Rough figures, taken from calculations and perturbed at random

Compound	Space group	System	Theory	Result
monoclinic HfO2	P21/c	Sn on Hf's site	approximate HSE06	trap depth Ec − Et (+/0) 5.31 eV
bixbyite In2O3	Ia-3	Hf on In's site next to a vacancy of O	approximate HSE06	pair binding energy for (Hf_In-V_O)^{+} from Hf_In^{+} + V_O^{+} + e⁻ (energy cost of separating the pair) -0.81 eV
4H-SiC	P63mc	Ga on Si's site next to interstitial C	approximate HSE06	trap level Et − Ev (0/-) 2.78 eV